Rough figures, taken from calculations and perturbed at random

When the 1NN complex of the V_Al defect with one Be atom in place of a host Al atom in wurtzite AlN [P63mc] is calculated with approximate HSE06 (remark: Be_Al–v_Al can rearrange into a lower defect; v_Al can rearrange into a lower defect), the fixed-charge binding energy (q = -1) is 0.34 eV.
When B on Si's site next to P on Ge's site in zinc-blende SiGe (an ordered alloy) is calculated with approximate HSE06 (remark: B_Si–P_Ge(0) can rearrange into a lower defect; B_Si(-1) can rearrange into a lower defect), the binding energy (positive if they attract) (between neutral defects) is 1.2 eV.
When a nearest-neighbor pair of an Y atom occupying a Ca site and a Na atom occupying a Ca site in fluorite CaF2 is calculated with approximate HSE06, the binding energy (positive if they attract) (Na_Ca(-1) + Y_Ca(+1) → Na_Ca–Y_Ca(0)) is 0.79 eV.
When F substituting for O immediately neighbouring Sr on the Hf sublattice in HfO2 [Pca21] is calculated with approximate HSE06, the binding energy (positive if they attract) (between neutral defects) is 4.75 eV.
We ran approximate HSE06 on gallium in place of one hafnium atom paired with yttrium at a zirconium site in Hf0.5Zr0.5O2 in hafnia's polar orthorhombic form, with Hf and Zr in alternate (001) planes and found that its binding energy with pair and constituents neutral is 1.17 eV.
We ran approximate HSE06 on the Ge_La-H_i complex in hexagonal La2O3 (remark: the host may rearrange around Ge_La–H_i(0)) and found that its neutral binding energy is 3.45 eV.
We ran approximate HSE06 on a complex of a S atom occupying an O site and a H atom at an interstitial site in α-quartz SiO2 and found that its complex binding energy for total charge -1 is 0.44 eV.
We ran approximate HSE06 on the Be_Ga-Ti_Ga complex in monoclinic Ga2O3 and found that its binding energy (positive if they attract) (Fermi level at the conduction band's bottom) is -0.03 eV.
When boron in place of one carbon atom next to a scandium atom occupying a silicon site in 4H-SiC is calculated with approximate HSE06 (remark: B_C–Sc_Si can rearrange into a lower defect), the binding energy (positive if they attract) (B_C(0) + Sc_Si(0) → B_C–Sc_Si(0)) is 1.58 eV.
When S on Si's site next to Se on Si's site in silicon is calculated with approximate HSE06, the binding energy, neutral complex from neutral partners is 2.36 eV.
We ran approximate HSE06 on As on the N site paired with an extra, interstitial N atom in wurtzite GaN and found that its binding energy associated with As_N(0) + N_i(0) → As_N–N_i(0) is -0.29 eV.
When Si at a site normally held by Sc and Mg substituting for Sc side by side in cubic Sc2O3 [Ia-3] is calculated with approximate HSE06, the neutral complex dissociation energy is 4.79 eV.
When substitutional Ge on the Y sublattice beside substitutional Ge on the Y sublattice in bixbyite Y2O3 is calculated with approximate HSE06 (remark: some electrons of Ge_Y–Ge_Y(-4) may be the host's own; the host may rearrange around Ge_Y–Ge_Y(-4); some electrons of Ge_Y(-3) may be the host's own), the Fermi-level-dependent binding energy at the conduction band's bottom is -0.44 eV.
We ran approximate HSE06 on In occupying one Zn site as a nearest neighbour of substitutional Li on the Zn site in wurtzite ZnO [P63mc] (remark: a level of Li_Zn(0) may be missing; Li_Zn probably holds its hole too weakly here) and found that its binding energy, neutral complex from neutral partners is 3.54 eV.
We ran approximate HSE06 on a single N atom replacing O adjacent to the O vacancy in bixbyite In2O3 and found that its reaction energy gain for N_O(-1) + v_O(+2) → N_O–v_O(+1) is 1.39 eV.
When Ge replacing a Si atom paired with a Si_N substitution in β-Si3N4 is calculated with approximate HSE06 (remark: Ge_Si–Si_N(0) can rearrange into a lower defect; Ge_Si–Si_N can rearrange into a lower defect), the binding energy (positive if they attract) (between neutral defects) is 1.1 eV.
We ran approximate HSE06 on H at an interstitial site next to a vacancy on the Zr sublattice in monoclinic ZrO2 [P21/c] (remark: the host may rearrange around v_Zr–H_i(0); the host may rearrange around v_Zr(-1); v_Zr can rearrange into a lower defect) and found that its reaction energy gain for v_Zr(-1) + H_i(+1) → v_Zr–H_i(0) is 1.37 eV.
When one N atom in place of a host Te atom with substitutional Cl on the Te site as its nearest neighbour in zinc-blende ZnTe is calculated with approximate HSE06 (remark: the host may rearrange around Cl_Te–N_Te(-2); the host may rearrange around Cl_Te(-1)), the stabilization energy of the pair in Cl_Te(-1) + N_Te(-1) → Cl_Te–N_Te(-2) is 0.37 eV.
We ran approximate HSE06 on Zn replacing a Ga atom beside Hf substituting for In in crystalline InGaZnO4, with Ga and Zn ordered in rows and found that its binding energy (attraction positive) for Hf_In(+1) + Zn_Ga(0) → Hf_In–Zn_Ga(+1) is 0.21 eV.
We ran approximate HSE06 on a complex of Ga in place of one Ge atom and P replacing a Ge atom in α-Ge and found that its binding energy, neutral complex from neutral partners is 1.77 eV.
When the nearest-neighbour pair of Re substituting for W and a vacant W site in bulk 2H-WSe2 is calculated with approximate HSE06 (remark: the donor level of Re_W is probably too deep), the E_B (neutral) is 1.63 eV.
We ran approximate HSE06 on a Be vacancy paired with a V_Be vacancy in wurtzite BeO (remark: v_Be–v_Be can rearrange into a lower defect) and found that its binding energy (positive if they attract) (v_Be(0) + v_Be(0) → v_Be–v_Be(0)) is 1.12 eV.
We ran approximate HSE06 on substitutional Sc on the Mg site adjacent to Ti at a site normally held by Mg in MgO [Fm-3m] and found that its stabilization energy of the pair in Sc_Mg(+1) + Ti_Mg(0) → Sc_Mg–Ti_Mg(+1) is 0.16 eV.
When an oxygen atom occupying a nitrogen site next to a V_B vacancy in hexagonal BN is calculated with approximate HSE06 (remark: v_B(-3) may not be converged; v_B can rearrange into a lower defect), the binding energy with the Fermi level at the conduction band's bottom is 4.82 eV.
When P substituting for Si next to P replacing a Si atom in zircon-type HfSiO4 is calculated with approximate HSE06, the binding energy (positive if they attract) (between neutral defects) is 1.66 eV.
When the Si_Ga substitutional defect in the first coordination shell of the Zn-on-Ga substitution in zinc-blende GaAs [F-43m] is calculated with approximate HSE06, the pair binding energy for a Fermi level at the valence band's top is 0.25 eV.
We ran approximate HSE06 on a single Cd atom replacing In with Cd at a site normally held by In as its nearest neighbour in zinc-blende InP and found that its defect-pair binding energy for Cd_In(-1) + Cd_In(-1) → Cd_In–Cd_In(-2) is -0.11 eV.
When the N_O-V_O pair in sinoite (Si2N2O) is calculated with approximate HSE06, the binding energy (positive if they attract) (N_O(-1) + v_O(0) → N_O–v_O(-1)) is 0.15 eV.